Surrogate-model predictions

We ran estimated HSE06 on the nearest-neighbour pair of the Ti_In substitutional defect and a single S atom replacing O in bixbyite In2O3 and found that its neutral binding energy is 0.05 eV.

When the Mn_Al substitutional defect in the first coordination shell of the Mn interstitial in zinc-blende AlAs is calculated with ML-estimated HSE06, the Fermi-level-dependent binding energy at mid-gap is 1.05 eV.

When the B_Ge-Co_i complex in SiGe, ordered as zinc blende (the real alloy is random) is calculated with ML-estimated HSE06, the energy lowering upon pairing, B_Ge(-1) + Co_i(+1) → B_Ge–Co_i(0) is 0.48 eV.

When the 1NN complex of In occupying one Ge site with one Ag atom in place of a host Ge atom in diamond-cubic Ge (space group Fd-3m) is calculated with ML-HSE06, the energy lowering upon pairing, Ag_Ge(0) + In_Ge(-1) + h⁺ → Ag_Ge–In_Ge(0) is 0.79 eV.

We ran ML-HSE06 on Ba occupying one Al site in the first coordination shell of an extra O atom between lattice sites in sapphire (Al2O3) and found that its binding energy of the pair in charge state +1 is 1.47 eV.

We ran ML-predicted HSE06 on interstitial N immediately neighbouring the P-on-Hf substitution in monoclinic HfO2 and found that its binding energy for E_F pinned at the host's own trapped hole's level is 1.62 eV.

When the Sr-on-Ga substitution in the first coordination shell of Mg occupying one Ga site in monoclinic Ga2O3 is calculated with ML-HSE06, the binding energy of the neutral pair is 0.64 eV.

We ran surrogate HSE06 on Mn at a site normally held by Ga with the Y_Ga substitutional defect as its nearest neighbour in α-GaN and found that its binding energy (positive if they attract) (Mn_Ga(0) + Y_Ga(0) → Mn_Ga–Y_Ga(0)) is 0.24 eV.

When Ta on Si's site next to interstitial Mn in β-Si3N4 (space group P63/m) is calculated with ML-HSE06, the pair binding energy (Ta_Si(+1) + Mn_i(+2) → Ta_Si–Mn_i(+3)) is -0.91 eV.

When the Al_Zr-Cr_i pair in monoclinic ZrO2 (space group P21/c) is calculated with surrogate HSE06, the binding energy associated with Al_Zr(-1) + Cr_i(+3) → Al_Zr–Cr_i(+2) is 1.71 eV.

When a single P atom replacing La adjacent to Te substituting for O in hexagonal La2O3 (space group P-3m1) is calculated with estimated HSE06, the complex binding energy for total charge +2 is 1.63 eV.

We ran surrogate HSE06 on the nearest-neighbour pair of the Mn_i defect and Mg substituting for Ti in anatase (TiO2) and found that its binding energy at E_F = mid-gap is 1.31 eV.

When substitutional Nb on the Ga site in the first coordination shell of a vacancy left by a missing As atom in In0.5Ga0.5As, with In and Ga in alternate (001) planes (the real alloy is mostly random) is calculated with surrogate HSE06, the fixed-charge binding energy for Nb_Ga(0) + v_As(+1) + e⁻ → Nb_Ga–v_As(0) is 0.5 eV.

When a single Cr interstitial and Zr on the Sc sublattice on neighbouring sites in cubic Sc2O3 is calculated with ML-predicted HSE06, the pair binding energy (Zr_Sc(0) + Cr_i(0) → Zr_Sc–Cr_i(0)) is 0.71 eV.

When Si at a site normally held by Zn adjacent to C substituting for O in wurtzite ZnO is calculated with ML-predicted HSE06, the binding energy of the complex formed via C_O(-1) + Si_Zn(+2) → C_O–Si_Zn(+1) is 1.72 eV.

When a complex of P at a Sn site and a vacant Sn site in litharge-type SnO is calculated with ML-estimated HSE06, the binding energy (positive if they attract) (between neutral defects) is 1.44 eV.

We ran ML-estimated HSE06 on the Ni_C-Fe_i pair in diamond (C) and found that its binding energy (positive if they attract) (Ni_C(-1) + Fe_i(+1) → Ni_C–Fe_i(0)) is 3.68 eV.

We ran ML-estimated HSE06 on the first-neighbour pair formed by the Be interstitial and interstitial Mn in Si-I and found that its binding energy (positive if they attract) (Fermi level at the valence band's top) is -0.2 eV.

We ran ML-estimated HSE06 on a complex of Al in place of one Ga atom and a S atom occupying an O site in crystalline InGaZnO4, with Ga and Zn ordered in rows and found that its binding energy of the pair in charge state +2 is 0.06 eV.

When the Si-on-Sn substitution directly beside substitutional Al on the Sn site in rutile SnO2 (space group P42/mnm) is calculated with ML-HSE06, the neutral-state association energy is 0.51 eV.

When Y on Al's site next to interstitial Cl in wurtzite AlN (space group P63mc) is calculated with ML-estimated HSE06, the binding energy (Fermi level at mid-gap) is 0.45 eV.

When a nearest-neighbor pair of indium at a magnesium site and copper in place of one magnesium atom in periclase (MgO) is calculated with estimated HSE06, the complex binding energy, Cu_Mg(-1) + In_Mg(+1) → Cu_Mg–In_Mg(0) is 0.52 eV.

We ran ML-predicted HSE06 on Ag on Mo's site next to interstitial H in bulk 2H-MoS2 and found that its reaction energy gain for Ag_Mo(-2) + H_i(0) → Ag_Mo–H_i(-2) is 1.39 eV.

We ran ML-predicted HSE06 on interstitial Mn next to interstitial Na in bulk hexagonal BN and found that its binding energy (positive if they attract) (Mn_i(+2) + Na_i(+1) → Mn_i–Na_i(+3)) is -1.46 eV.